Ti-terminated CaTiO3(010) covered by Sb(0001) by ML-r2SCAN+rVV10 (remark: this method failed a lab check) -> work of separation 0.41 J/m²
Ba3Cu4Si2 (C2/m), neutral vacancy on the barium sublattice, barium-rich environment by ML-r²SCAN -> formation energy 2.21 eV
Cs2FrMg2Cl7 (P-1) by ML-r2SCAN+rVV10 -> shear modulus 8.8 GPa
SrMg6Ag4 (P-6m2) by ML-r²SCAN -> shear modulus 16.8 GPa
ordered Zr0.5Ti2.5N2 (C2/m) by ML-r2SCAN, quasi-harmonic to first order -> mean linear thermal expansion at 300 K by r2SCAN 6.3 10⁻⁶/K
LiSbO3 (R3c), (10-14) surface by ML-r²SCAN -> adsorption energy of H by r2SCAN -1.35 eV
Y3TcO7 (Fdd2) by ML-r²SCAN -> mean electron effective mass 5.6 electron masses
AuIn2(111) contact to ML MoSi2N4 by ML-r2SCAN+rVV10 -> unrelaxed work of separation 0.29 J/m²
HgPt3 (Pm-3m) by ML-GGA-PBEsol -> resistivity at 300 K 16.3 μΩ cm
SnTa2Te6 (C2/m), (20-1) surface by ML-r2SCAN+rVV10 -> work function 4.83 eV
Y2CuFeO5 (P31m) by ML-r2SCAN+U (remark: without LO-TO splitting) -> highest zone-center phonon frequency 678 cm⁻¹
MgBe2Ti5CN6 (R3m), (0001) surface by an ML model of the study of adsorption in HSE06+D4 (starting from r2SCAN's structures) -> adsorption energy of H by HSE06+D4 -0.86 eV